These calculated values have been blurred a little, so none is exact.

For diffusion of N-site S via N vacancies in gallium nitride (+2 charge state) (remark: The guest and the vacancy have formal charges of one sign, so they may repel, and be kept together only by the definition), we find the approximate DFT (r2SCAN) migration barrier within the (0 0 1) plane to be about 4.40 eV.
The approximate hybrid DFT (HSE06) migration barrier for 3D diffusion for N migration by the vacancy mechanism in InP (F-43m, zinc-blende, on P's site, paired with a vacancy of P, charge +1) is 2.71 eV.
[approximate hybrid DFT (HSE06)] The migration barrier within the (0 0 1) plane for N migration by the interstitial mechanism in WSe2 (P63/mmc, bulk 2H, charge 0, unpaired electrons: 1) is 1.92 eV.
[approximate hybrid DFT (HSE06)] The migration energy barrier along the [0 0 1] direction for Ta migration by the interstitial mechanism in Ga2O3 (C2/m, β-phase, charge +3) (remark: In r2SCAN a form with the displaced host atom further from the guest, or the host further rearranged, lies up to 0.5 eV below the lowest compact form) is 1.4 eV.
Turning to interstitial Fe (Fe_i) diffusion in zinc-blende boron nitride (F-43m, neutral, unpaired electrons: 2), the approximate hybrid DFT (HSE06) migration barrier for 3D diffusion amounts to about 1.1 eV.
With the approximate hybrid DFT (HSE06) functional, the migration barrier for 3D diffusion for interstitial Ta (Ta_i) diffusion in zinc-blende boron arsenide (F-43m, neutral, unpaired electrons: 1) works out to 3.77 eV.
The short answer is that the approximate hybrid DFT (HSE06) migration energy barrier along the [0 0 1] direction for W migration by the interstitial mechanism in Al2O3 (R-3c, corundum, charge +2, unpaired electrons: 2) (remark: 1 of the search's elastic bands or relaxations gave no result, which could hide a lower path) is 3.82 eV.
Property: migration energy barrier along the [0 0 1] direction; system: diffusion of Ge-site W via Ge vacancies in rutile germanium dioxide (P42/mnm, -2 charge state); approximate hybrid DFT (HSE06) value: 4.2 eV.
We report the approximate hybrid DFT (HSE06) migration barrier for 3D diffusion for interstitial S (S_i) diffusion in α-quartz germanium dioxide (P3121, +2 charge state) as about 1.32 eV.
The approximate hybrid DFT (HSE06) migration energy barrier along the [0 0 1] direction for Pd migration by the interstitial mechanism in GeO2 (P42/mnm, rutile, charge 0) is about 0.74 eV.
Q: What is the approximate hybrid DFT (HSE06) migration energy barrier along the [0 1 0] direction for interstitial K (K_i) diffusion in monoclinic hafnium oxide (P21/c, +1 charge state)? A: 2.1 eV.
The migration barrier for 3D diffusion for interstitial Ta (Ta_i) diffusion in bixbyite yttrium oxide (Ia-3, +2 charge state, unpaired electrons: 3) (remark: If the spin changes on the way, to 1 unpaired electrons, the barrier in r2SCAN could be as low as 2.12 eV; If the spin changes on the way, to 1 unpaired electrons, the barrier in HSE06 could be as low as 2.26 eV), according to approximate DFT (r2SCAN), is about 2.39 eV.
Going by approximate DFT (r2SCAN), the migration barrier for 3D diffusion for interstitial H (H_i) diffusion in aluminum arsenide (+1 charge state) should be about 0.57 eV.
The migration energy barrier along the [0 0 1] direction that approximate hybrid DFT (HSE06) assigns to interstitial vanadium diffusion in rutile tin dioxide (P42/mnm, +4 charge state, unpaired electrons: 1) is 0.2 eV.
The migration barrier for 3D diffusion obtained with approximate DFT (r2SCAN) for diffusion of Ni-site Ga via Ni vacancies in nickel is about 1.90 eV.
Here the migration energy barrier along the [0 0 1] direction for Ag migration by the interstitial mechanism in GeO2 (P42/mnm, rutile, charge +1) is given by approximate hybrid DFT (HSE06) as about 0.5 eV.
If approximate hybrid DFT (HSE06) is used for Li migration by the interstitial mechanism in Si3N4 (P63/m, β-phase, charge +1), the resulting migration energy barrier along the [0 0 1] direction is about 0.16 eV.
For interstitial Ru (Ru_i) diffusion in aluminum arsenide (+2 charge state) (remark: At the highest saddle the closed shell isn't the lowest electronic state; If the spin changes on the way, to 2 unpaired electrons, the barrier in r2SCAN in the smaller cell could be as low as 2.23 eV; If the spin changes on the way, to 4 unpaired electrons, the barrier in r2SCAN could be as low as 2.14 eV; If the spin changes on the way, to 4 unpaired electrons, the barrier in HSE06 could be as low as 2.14 eV), the approximate hybrid DFT (HSE06) migration barrier for 3D diffusion is about 2.55 eV.
